ML-r2SCAN gives the (010) face of monoclinic MgSO4 (magnesium sulphate) (P21/c, #14) an ionisation energy of 8.03 eV.